Compound & Space group & Case & Theory & Remark & Result \\
\hline
ThHf$_4$TaGe$_4$ & P4/m & (110) slab & ML-r2SCAN & - & workfunction 3.9 eV \\
AgNb$_2$Se$_2$S$_4$ & C2/m & - & ML-HSE06 & - & estimated E$_g$ 0.0 eV \\
Ho3Al4 & Immm & (012) surface & ML-RPBE & - & DFT-RPBE OH adsorption energy -1.8 eV \\
La$_2$MnHfS$_6$ & P2$_1$/c & Mn and Hf on each other's sites, charge: 0 & ML-r2SCAN & - & energy required to interchange two atoms on nearby lattice sites 0.7 eV \\
Zn$_3$In$_7$Sn$_3$Te$_3$AsP$_{12}$ & Iba2 & point defect V$_{Zn}$, defect formation energy minimized over growth conditions & ML-r2SCAN with HSE06 band edges & further charges may be stable & defect formation energy E^f for a mid-gap Fermi level 1.3 eV \\
Mg$_5$Co$_3$B$_6$Ir$_9$ & P2$_1$/m & - & ML-r2SCAN & - & estimated E$_g$ 0.0 eV \\
Ti$_5$Si & R3m & (01-18) slab & ML-r2SCAN & - & workfunction 3.9 eV \\
Zr$_2$Rh–InP(001) interface & - & - & ML-r2SCAN with HSE06 band edges & this method failed a lab check & Φ$_{Bn}$ 0.3 eV \\
NaIrAsO$_6$ & P-31c & - & ML-HSE06 & - & optical permittivity ε$_{opt}$ 5.5 \\
amorphous Al0.6Si0.4O1.7 on GaN & - & - & ML-r2SCAN with hybrid band edges & a learned potential made the glass; this method failed a lab check & conduction band discontinuity (Al$_{0.6}$Si$_{0.4}$O$_{1.7}$ minus GaN) 3.5 eV \\
BeCd$_4$Te$_5$ & R3m & - & ML-r2SCAN+rVV10 & - & CBM effective mass 0.13 m₀ \\
K2PO2N & Cmcm & - & ML-HSE06 & - & estimated E$_g$ 5.0 eV \\
Pt$_3$In & Pm-3m & - & ML-PBEsol + spin-orbit coupling & - & room-temperature resistivity 26 micro-ohm cm \\
K$_2$GeO$_3$ (potassium metagermanate) & Cmc2$_1$ & (100) slab & ML-r2SCAN & - & IP 4.0 eV \\
I4/mmm Cs2HgO2(001) on P63mc CdS(10-10) & - & - & ML-r2SCAN+rVV10 with HSE06 band edges & - & VBM of Cs$_2$HgO$_2$ relative to CdS 1.2 eV \\
HgCd4Te5 & R3m & - & ML-r2SCAN+rVV10 & - & average lattice thermal conductivity κ$_L$ at room temperature without isotope scattering (Boltzmann transport equation, r2SCAN) 1.3 W/m-K \\
K2Cd3Te4 & Pnma & temperature: 300 & ML-r2SCAN+rVV10 & - & average lattice thermal conductivity κ$_L$ at room temperature without isotope scattering (Boltzmann transport equation, r2SCAN) 0.4 W/m-K \\
SrPdGa$_2$Al & Imm2 & - & ML-r2SCAN & - & bulk modulus B 72 GPa \\
YAlTe$_3$ & R3m & (10-17) slab & ML-r2SCAN & - & surface formation energy 0.3 J/m^2 \\
rhombohedral CsZn2BO3Cl2 & R32, no. 155 & chlorine monovacancy & ML-r2SCAN with HSE06 band edges & further charges may be stable & (1−/0) CTL above the VBM 4.7 eV \\
YRhBi$_2$ & P4/nmm & (100) slab & ML-r2SCAN & - & workfunction 3.9 eV \\
Li$_5$PdZn & Fm-3m & - & ML-r2SCAN & - & shear modulus of elasticity 12 GPa \\
melt-quenched amorphous Al$_{0.6}$Si$_{0.4}$O$_{1.174}$N$_{0.351}$ & - & - & ML-r2SCAN+rVV10 & a learned potential made the glass & elastic modulus (E) 149 GPa \\
melt-quenched amorphous Ge$_{25}$As$_{20}$Se$_{55}$ & - & - & ML-r2SCAN & a learned potential made the glass & ε$_s$ 11 \\
SrZr(PO4)2 & P-1 & Li on Sr's site & ML-HSE06 & further charges may be stable & (1−/0) CTL above the VBM 0.9 eV \\
Sc$_{12}$Zn$_5$In$_5$ & Immm & (011) slab & ML-RPBE & - & DFT-RPBE OH adsorption energy -2.3 eV \\
Cu$_2$MgO$_4$ & I4$_1$/a & point defect Ti$_{Mg}$ & ML-HSE06 & further charges may be stable & (0/1+) CTL above the VBM 2.0 eV \\
film of Cd(0001) on NbC(001) (rock salt type) & - & - & ML-r2SCAN+rVV10 & this method failed a lab check & separation work 1.1 J/m^2 \\
melt-quenched amorphous Ge$_{24}$Si$_9$Te$_{67}$ & - & - & ML-r2SCAN+D3 & a learned potential made the glass & ΔE$_f$ 0.1 eV per atom \\
melt-quenched amorphous (In$_2$O$_3$)$_{0.274}$(SnO$_2$)$_{0.433}$(SiO$_2$)$_{0.293}$ & - & - & ML-r2SCAN & a learned potential made the glass & ε$_s$ 13 \\
AsPW2O10 & I4_1/acd & at 300 K & ML-r2SCAN+U & - & isotopically pure κ$_{ph}$ 2.7 W/m-K \\
orthorhombic Pd$_2$B(110)/orthorhombic MgNb$_2$O$_6$(010) Schottky contact & - & - & ML-r2SCAN+rVV10 with HSE06 band edges & this method failed a lab check & Φ$_{Bn}$ 1.2 eV \\